Note: every value here is a machine-learned estimate of the named method's result; none was calculated or measured. Some random noise has been added.

In this work, the defect-pair binding energy (all species neutral, positive for attraction) for the first-neighbour pair formed by Li at a site normally held by Sr and a single N interstitial in tetragonal SrTiO3 at the surrogate HSE06 level is 0.9 eV.
For the Cd(0001)/β-YF3-type YF3(010) interface after the addition of H impurities at 7.2e14 cm⁻² (remark: this method failed a lab check: a work of adhesion's change between two substrates), the surrogate r2SCAN+rVV10 relaxed work of separation (impurity left on the energetically preferred surface) is 0.3 J/m2.
Method: surrogate HSE06; property: binding energy (cost of moving the two defects far apart, all species neutral); structure: an extra Ta atom between lattice sites next to substitutional As on the Si site in Si; value: about 0.65 eV.
Within the surrogate r2SCAN+rVV10 approximation, the relaxed separation work (lower of the values for leaving the impurity on the film or on the substrate) for Cu(111) deposited over C impurities at 1.1e15 cm⁻² on SrO-ended cubic perovskite-type SrTiO3(001) (remark: this method failed a lab check: a work of adhesion's change between two substrates) takes the value 1.25 J/m².
Applied to a single O interstitial placed at the amorphous Tm0.9Zn0.1O1.45-on-Ge(001) interface (remark: an idealized interface; a learned potential made the glass), surrogate r2SCAN gives the interfacial segregation energy as -1.2 eV.
Based on surrogate r2SCAN+rVV10, the relaxed separation work for Pd(111) in contact with delafossite-type PdCoO2(01-12) across an interface containing 1.9 B atoms per square nanometre (remark: this method has passed no lab check, and failed one on pairs that react) is estimated at about 2.19 J/m2.
We consider a defect pair in 4H-SiC with Co substituting for Si next to interstitial O, for which the surrogate HSE06 pair binding energy (neutral charge states, negative if unbound) is about 1.49 eV.
For the centre in ZrO2 resulting from the capture of an extra Cu atom between lattice sites by the O monovacancy (remark: all defects neutral), surrogate HSE06 gives the pair binding energy as 1.6 eV.
When F at a site normally held by S as a nearest neighbour of an interstitial C atom in bulk 2H-WS2 is treated with surrogate HSE06, the pairing energy (isolated neutral defects minus neutral pair, positive if bound) is 2.8 eV.
When the Y2Au/SiGe(001) heterointerface hosting a single Al interstitial (remark: an idealized interface) is treated with surrogate r2SCAN, the segregation energy (final minus initial energy as the dopant leaves the semiconductor interior for the best interface site) is about -3.26 eV.
The surrogate HSE06 data give the defect-pair binding energy (all species neutral, positive for attraction) for a pair of adjacent defects in SiO2 comprising the Ag_i defect and the Zn_i defect as 0.3 eV.
We consider a single Bi atom replacing Mo as a nearest neighbour of an added vanadium atom on top of the layer in monolayer MoTe2, for which the surrogate HSE06 binding energy (cost of moving the two defects far apart, all species neutral) is 1.8 eV.
For the C_i defect directly beside the Cr interstitial in Ge (remark: all defects neutral), surrogate HSE06 gives the defect-defect binding energy as 2.3 eV.
The surrogate r2SCAN number for the impurity-modified work of separation of the Re(0001)/Ta-ended Ta2B(001) (CuAl2 structure) interface after the addition of 4.0e14 C atoms per square centimetre (remark: not checked against measurements) is 5.2 J/m2.
We report the surrogate r2SCAN+rVV10 relaxed work of separation (impurity left on the energetically preferred surface) for VB(101) (CrB structure) covered first with 11.8 atoms of O per square nanometre and then with Cu(111) (remark: this method has passed no lab check, and failed one on pairs that react) as 0.96 J/m².
For a system consisting of Ce(111)/delafossite-type PtCoO2(11-20) with a sheet density of 9.2e14 Zr atoms per cm² between film and substrate (remark: not checked against measurements), the surrogate r2SCAN work of separation is 1.7 J/m2.
